Machine-learning estimates, not calculations

Task: estimate the surrogate r2SCAN+rVV10 result for Pa(101)/1T'-MoTe$_2$(001).
Answer: interfacial work of separation 1.99 J/m^2

Task: estimate the surrogate r2SCAN+rVV10 result for Mo(110)/Ti$_2$O$_3$(0001).
Answer: interfacial work of separation 2.31 J/m^2

Q: What does surrogate r2SCAN+rVV10 give for Ru(10$\bar{1}$0)/MoC(10$\bar{1}$0)?
A: The interfacial work of separation is 5.6 J/m^2.

Task: estimate the surrogate r2SCAN+rVV10 result for Fd-3m Ti2C(111) on P63/mmc Nb2AlC(0001).
Answer: interfacial work of separation 5.76 J/m^2

Q: What does surrogate r2SCAN+rVV10 give for HoTl(110)/TlI(001) (remark: this method failed a lab check: work of separation)?
A: The interfacial work of separation is 0.88 J/m^2.

Q: What does surrogate r2SCAN+rVV10 give for P4/mmm CoPt(001) on P63/m LaBr3(10-10) (remark: this method failed a lab check: work of separation)?
A: The interfacial work of separation is 0.77 J/m^2.

Task: estimate the surrogate r2SCAN+rVV10 result for Cr$_3$C(010)/NaRhO$_2$(0001) (remark: this method failed a lab check: work of separation).
Answer: interfacial work of separation 1.08 J/m^2

Q: What does surrogate r2SCAN+rVV10 give for Pm-3n Nb3Au(110) on Fm-3m PbS(110) (remark: this method failed a lab check: work of separation)?
A: The interfacial work of separation is 2.63 J/m^2.